Estimates for ideal, clean interfaces

1. Bi (0001) in contact with PtCoO2 (11−20): ML-r2SCAN+rVV10 (remark: this method has passed no lab check, and failed one on pairs that react) work of separation 1.2 J/m²
2. Mo5Si3 (110) [I4/mcm] grown on Bi12SiO20 (100) [I23]: ML-r2SCAN+rVV10 (remark: this method failed a lab check: work of separation) work of separation 2.21 J/m²
3. LaPt2 (110) [Fd-3m] grown on TaIr3 (110) [Pm-3m]: ML-r2SCAN+rVV10 work of separation 4.57 J/m²
4. V (110) in contact with ThO2 (110): ML-r2SCAN+rVV10 (remark: this method failed a lab check: a work of adhesion's change between two substrates) work of separation 1.69 J/m²
5. P63/mmc LiO(0001) on Fm-3m ScN(100): ML-r2SCAN+rVV10 work of separation 1.14 J/m²
6. P-6m2 MoC(10-10) on Pm-3n W(110): ML-r2SCAN+rVV10 work of separation 5.85 J/m²
7. P63/mmc WSe2(0001) on R3m Sb2TeSe2(0001): ML-r2SCAN+rVV10 work of separation 0.28 J/m²
8. TiAl(101) on Sn-ended Zr2SnC(0001) (211 MAX structure): ML-r2SCAN+rVV10 (remark: this method has passed no lab check, and failed one on pairs that react) work of separation 2.89 J/m²
9. NbGa3 (101) [I4/mmm] grown on Ag (110) [Fm-3m]: ML-r2SCAN+rVV10 work of separation 2.13 J/m²
10. LiPb (11-20) [R-3m] grown on TaN (10-11) [P-62m]: ML-r2SCAN+rVV10 work of separation 1.79 J/m²
11. P4/nmm TmOI(001) on P-3m1 MgBr2(0001): ML-r2SCAN+rVV10 work of separation 0.18 J/m²
12. CuPd (110) in contact with AlF3 (01−12): ML-r2SCAN+rVV10 (remark: this method failed a lab check: a work of adhesion's change between two substrates) work of separation 0.36 J/m²
13. P4/mbm Hf3Ge2(111) on P4/mmm FeNi(001): ML-r2SCAN+rVV10 work of separation 3.62 J/m²
14. I41/amd Sn(110) on R-3m B(11-20): ML-r2SCAN+rVV10 (remark: this method failed a lab check: work of separation) work of separation 2.31 J/m²
15. PdAs2 (110) [Pa-3] grown on Co (0001) [P63/mmc]: ML-r2SCAN+rVV10 work of separation 2.47 J/m²
16. TaN (10-10) [P-6m2] grown on FeSe2 (001) [Pnnm]: ML-r2SCAN+rVV10 (remark: this method failed a lab check: work of separation) work of separation 0.58 J/m²